Q: What does ML-HSE give for interstitial Sr in Sr3Fe2O6 (I4/mmm) (remark: further charges may be stable)?
A: The (+/0) CTL above the VBM is 3.07 eV.

Task: estimate the ML-r2SCAN+rVV10 with HSE06 band edges result for Pd on O's site in SbClO4 (P21/m) (remark: further charges may be stable).
Answer: (+/0) CTL above the VBM 1.56 eV